These calculated values have been blurred a little, so none is exact

monoclinic hafnium oxide, C–Sn complex (C_O–Sn_Hf) by approximate hybrid DFT (HSE06) (remark: some electrons of C_O–Sn_Hf(-4) may be the host's own) -> transition level ε(2−/4−) measured from the VBM 5.87 eV